## Zn impurity in HCP Co at T = 550 K
ML-r2SCAN meta-GGA results
ΔG_seg at grain boundaries: -0.13 eV

## amorphous Si0.83Mg0.12Ta0.05O0.972N0.622
ML-r2SCAN meta-GGA results
remark: a learned potential made the glass
formation energy: -2.10 eV/atom

## C6H10Cu4I4N8O2 (space group P-1)
ML-r2SCAN+rVV10 results
mh*: 7.1 m_e

## PdZn/InGaAs2(001)
ML-r2SCAN with HSE06 band edges results
remark: this method failed a lab check
electron barrier height: -0.03 eV

## Cu4WO5 (space group Pc)
ML-r2SCAN meta-GGA results
clamped-ion dielectric permittivity ε(∞): 7.75

## amorphous Ga13Si16Te43Se28
ML-r2SCAN+D3 results
remark: a learned potential made the glass
predicted Eg excluding tail states: 1.29 eV

## R-3c RhF3(10-14) on I-42d CuInSe2(101)
ML-r2SCAN+rVV10 with HSE06 band edges results
Ev(RhF3) - Ev(CuInSe2): -1.00 eV

## TiAl(101) deposited on BaWO4(001)
ML-r2SCAN+rVV10 with HSE06 band edges results
electron barrier height: 1.36 eV

## HfNi2Si3 (space group I4/mmm)
ML-r2SCAN meta-GGA results
predicted electronic band gap: 0.00 eV

## CuAl2O4 (space group P-1)
ML-r2SCAN meta-GGA results
me*: 9.0 m_e

## C15H15ClO6 (space group P21)
ML-r2SCAN+rVV10 results
me*: 10.2 m_e

## LiGaTe2 (space group I-42d), (114)-oriented surface
ML-r2SCAN+rVV10 results
surface energy per unit area: 0.49 J/m2

## amorphous La36Al33Si31 oxynitride with 39% N
an ML model of a learned potential results
dens.: 4.45 g/cc

## MnTi2Se4 (space group C2/m), neutral Ti vacancy, Ti-rich
ML-r2SCAN meta-GGA results
formation energy E_f: 2.67 eV

## Ru(0001) on Si-ended La2SiO5(010) (X1 oxyorthosilicate structure)
ML-r2SCAN+rVV10 results
remark: this method failed a lab check
interfacial cleavage energy: 1.13 J/m2

## monolayer h-BN on 1T-TaS2
ML-r2SCAN+rVV10 with HSE06 band edges results
remark: this method failed a lab check
electron barrier height: 3.93 eV

## Gd2Ni2Al (space group Cmmm), (010)-oriented surface
ML-r2SCAN meta-GGA results
r²SCAN adsorption energy of O: -2.51 eV

## monolayer SnSe/HfSiS interface
ML-r2SCAN+rVV10 with HSE06 band edges results
remark: this method failed a lab check
electron barrier height: 1.30 eV

## amorphous Ge29Sb5Te66
ML-r2SCAN+D3 results
remark: a learned potential made the glass
predicted Eg excluding tail states: 0.90 eV

## V3Si on ZnO(10-10)
ML-r2SCAN with HSE06 band edges results
remark: this method failed a lab check
electron barrier height: -0.12 eV

## InGaSb (In content 31.25%)–In0.1875Al0.3125Ga0.5As0.125Sb0.875 heterointerface (substrate: In0.25Al0.75Sb(001))
ML-HSE06 + SOC results
remark: this method failed a lab check
Ec(In0.1875Al0.3125Ga0.5As0.125Sb0.875) - Ec(In0.3125Ga0.6875Sb): 0.23 eV

## Nb4TeMo5O28 (space group C2/m), interchange of one Mo atom and one Te atom, charge: 0
ML-r2SCAN meta-GGA results
E_f (close antisite pair): 0.27 eV

## AgMg(110) deposited on LaB6(111)
ML-r2SCAN+rVV10 results
remark: this method failed a lab check
interfacial cleavage energy: 1.37 J/m2

## CdScPuO6 (space group P-31c), (10-12)-oriented surface, from the bulk band edges
ML-r2SCAN meta-GGA results
valence band maximum below the vacuum level: 7.25 eV

## Ag2ZnSiS4 (space group I-4), at a temperature of 300 K
ML-r2SCAN meta-GGA results
kL (no isotope scattering): 0.75 W/m-K

## KHf2N3 (space group Cmcm)
ML-HSE06 hybrid DFT results
predicted electronic band gap: 2.12 eV

## InGaP (In content 93.75%)–SiGe (Ge content 90.625%) heterointerface (substrate: GaAs(110))
ML-HSE06 + SOC results
remark: this method failed a lab check
Ec(Si0.09375Ge0.90625) - Ec(In0.9375Ga0.0625P): 0.03 eV

## SrGd2HfO6 (space group Cmc21), (201)-oriented surface
ML-r2SCAN meta-GGA results
surface energy per unit area: 1.06 J/m2

## Sr2BiInSe5 (space group Cmc21)
ML-r2SCAN+rVV10 results
enthalpy of formation: -1.39 eV/atom

## K2NaLi3Mn3F12 (space group P-1)
ML-r2SCAN+U+rVV10 results
me*: 0.59 m_e

## Ir3GaAl2 (space group P4/mmm), neutral vacant gallium site (Va_{Ga}), at the Ga-rich extreme
ML-r2SCAN meta-GGA results
formation energy E_f: 0.58 eV

## InGaSb2 with an a-Al0.7Sc0.3O1.5 overlayer
ML-r2SCAN with hybrid band edges results
remark: a learned potential made the glass; this method failed a lab check
conduction band offset (barrier for electrons): 3.17 eV